Estimates, from a fitted model

For each compound: ML-estimated a lattice parameter [Å]; ML-estimated thermal conductivity [W/(m K)]; ML-estimated melting point [kelvin]; ML-estimated highest optical phonon frequency [cm-1]
Pd2Sm2O7 (Fd-3m), 9.95 5.0 1900 640
CdSiN2 (R-3m), 4.203 12 1800 984
TaNaBa3O6 (R-3c), 10.06 1.1 2000 725
Li4NBr (R-3m), 3.786 2.3 1000 618
Ba0.78K0.22O2 (I4/mmm), 4.354 1.3 1300 888
Mn0.4Ni3.6 (P4/mmm), 5.518 79 1700 295
DyGe2Os2 (I4/mmm), 4.105 13 2200 294
S0.25V2.25Ge (I4/mmm), 7.27 4.1 1900 397
HfCuTe2 (F-43m), 5.469 1.5 1400 188
Ba3Ga2PtO9 (P-3m1), 6.45 1.9 1700 709
AgCo2Sn (Fm-3m), 5.787 38 1200 225
Ga0.958In0.0335Si0.0059Se1.0026 (P63/mmc), 3.832 9 1200 331
TiRb2Br2Cl4 (Fm-3m), 9.58 0.60 790 349
CuSiIr2 (Fm-3m), 6.45 44 1700 352
AlYb2SbO7 (Fd-3m), 9.50 3.3 2200 817
PtTlPr (P-62m), 7.67 8 1600 157
Ni3Mg2Si (P63/mmc), 5.408 42 1500 387
Nb8.9Co4.1 (R-3m), 5.852 15 1700 299
MgZn3O3 (I41/amd), 6.110 4.5 1600 600
Re0.92Ti0.08B2 (P63/mmc), 2.964 59 2600 812
LaBa3B3O9 (P63cm), 9.79 1.8 1700 1328
Mo3PH2 (P4132), 6.46 19 1500 1117
Fe7V6 (R-3m), 3.683 18 1700 309
FeNaSe2 (I41/amd), 5.885 2.7 1000 274